CrLi6O12VW2 in #143 by ML-HSE -> estimated bandgap 2.02 eV
BBiF6 in #148 by ML-DD-RSH-CAM with spin-orbit coupling -> estimated bandgap 8.93 eV